Machine-learning estimates, not calculations

Formula & Space group & Case & Theory & Remark & Result \\
\hline
monoclinic HfO2 & - & 1NN complex of the Fe interstitial with Ti occupying one Hf site & ML-predicted HSE06 & shallow levels aren't counted & transition level above valence band (0/-1) 4 eV \\
HfZrO4 & Pc & interstitial Mn immediately neighbouring a single Ga atom replacing Hf, an ordered alloy & ML-estimated HSE06 & shallow levels aren't counted & transition level above valence band (-2/-4) 5.42 eV \\